ML-r2SCAN predicts that Bi and Ga on each other's sites in GaBiO4 (C2/c) (charge: 0) has a total energy change on exchanging the positions of two nearby atoms of 1.45 eV.

ML-r2SCAN+U predicts that a pair of S_Y and Y_S antisite defects in Zr₂Y₂O₅S₂ (#139) (charge: 0) has a total energy change on exchanging the positions of two nearby atoms of 7.75 eV.

ML-r2SCAN gives a pair of Te_Hf and Hf_Te antisite defects in Hf₂Te₃ (hafnium telluride) (#194) (charge: 0) a total energy change on exchanging the positions of two nearby atoms of 4.99 eV.

ML-r2SCAN predicts that the Zn–V exchange defect in intermetallic ZnV₈ (#12) (charge: 0) has a total energy change on exchanging the positions of two nearby atoms of 0.02 eV.

ML-r2SCAN predicts that a pair of Co_Zr and Zr_Co antisite defects in intermetallic Zr₂Co (#140) (charge: 0) has a total energy change on exchanging the positions of two nearby atoms of 2.26 eV.

ML-r2SCAN predicts that Sr and Mg on each other's sites in SrMgSi (Pnma) (charge: 0) has a total energy change on exchanging the positions of two nearby atoms of 1.75 eV.

ML-r2SCAN gives a pair of Au_P and P_Au antisite defects in BaAu₃P (barium gold phosphide) (#129) (charge: 0) a total energy change on exchanging the positions of two nearby atoms of 0.85 eV.

ML-r2SCAN gives a pair of Sr_In and In_Sr antisite defects in intermetallic SrIn₂Bi (#123) (charge: 0) a total energy change on exchanging the positions of two nearby atoms of 1.03 eV.

ML-r2SCAN gives Sr and Ge on each other's sites in SrGe2P2 (P42mc) (charge: 0) a total energy change on exchanging the positions of two nearby atoms of 3.36 eV.

ML-r2SCAN gives S and Cd on each other's sites in Cd8SSe7 (F-43m) (charge: 0) a total energy change on exchanging the positions of two nearby atoms of 4.83 eV.

ML-r2SCAN predicts that a pair of Ge_Pd and Pd_Ge antisite defects in Ni₄GePd₃ (#11) (charge: 0) has a total energy change on exchanging the positions of two nearby atoms of 0.59 eV.

ML-r2SCAN+U gives a pair of La_Ba and Ba_La antisite defects in Ni₂Co₂La₅BaO₁₆ (#99) (charge: 0) a total energy change on exchanging the positions of two nearby atoms of 0.02 eV.